Estimated by a model fitted to DFT

wurtzite ZnO (P6₃mc, no. 186), sulfur at the oxygen position neighboring molybdenum at the zinc position (S_O–Mo_Zn) by estimated HSE06 -> E_bind (> 0 is attractive) for Fermi energy at mid-gap -0.04 eV
ordered Hf₀.₅Zr₀.₅O₂ (Pc, no. 7), yttrium at the hafnium position neighboring nitrogen at the oxygen position (Y_Hf–N_O), ordered alloy by estimated HSE06 -> E_bind (> 0 is attractive) for N_O⁺² + Y_Hf⁻¹ ⇌ (N_O–Y_Hf)⁺¹ 0.44 eV
bixbyite In₂O₃, zinc at the indium position neighboring arsenic at the oxygen position (Zn_In–As_O) by surrogate HSE06 -> E_bind (> 0 is attractive) for neutral defects 2.53 eV
bcc Mo, vacancy-mediated phosphorus diffusion on the molybdenum sublattice by estimated r2SCAN -> migration barrier 1.44 eV
zincblende GaAs (F4̄3m, no. 216), indium at the gallium position neighboring carbon at the arsenic position (In_Ga–C_As) by surrogate HSE06 -> E_bind (> 0 is attractive) for Fermi energy at the conduction band edge 0.07 eV
quartz-type GeO₂, silicon at the germanium position neighboring indium at the germanium position (Si_Ge–In_Ge) by surrogate HSE06 -> E_bind (> 0 is attractive) for In_Ge⁺¹ + Si_Ge⁰ ⇌ (In_Ge–Si_Ge)⁺¹ 0.33 eV
Y2O3 (Ia-3), Pd migration by the interstitial mechanism, bixbyite, charge +3 by ML-r2SCAN -> migration barrier 1.61 eV
β-Ga2O3 (C2/m), La on Ga's site next to interstitial Ni by ML-HSE06 -> E_bind (> 0 is attractive) for neutral defects 0.19 eV
ZnTe (F4̄3m, no. 216), phosphorus at the tellurium position neighboring gallium at the zinc position (P_Te–Ga_Zn) by surrogate HSE06 -> E_bind (> 0 is attractive) for neutral defects 2.88 eV
InGaZnO4 (P2/m), Se migration by the interstitial mechanism, ordered crystalline, charge -2 by ML-r2SCAN -> migration barrier 1.1 eV
β-Si₃N₄, phosphorus at the silicon position neighboring niobium at the silicon position (P_Si–Nb_Si) by surrogate HSE06 (remark: shallow levels aren't counted) -> (+1/+2) level relative to the valence band maximum 2.41 eV
baddeleyite-type HfO₂, nitrogen interstitial defect neighboring barium at the hafnium position (Nᵢ–Ba_Hf) by surrogate HSE06 (remark: shallow levels aren't counted) -> (+1/+3) level relative to the valence band maximum 0.85 eV